Machine-learning estimates for known or invented materials:

[ML-r²SCAN] cubic HfScRu2 in #225, (110) surface: surface energy = 2.40 J/m²
[ML-r²SCAN] triclinic KLi3GeO4 in #2, (001) surface: surface energy = 0.62 J/m²
[ML-r2SCAN+rVV10] tetragonal CuCaSn2As4 in #82, (001) surface: surface energy = 0.63 J/m²
[ML-r2SCAN+U] BeWO4 in I41/a, (112) surface: surface energy = 0.66 J/m²